# Values estimated by a neural network for possibly hypothetical materials

At the ML-r²SCAN+rVV10 with HSE06 band edges level, Fm-3m NaF(100) on Cmc2_1 SrBi2Ta2O9(110), fit 3 shows a valence-band offset (NaF minus SrBi2Ta2O9) of -2.2 eV.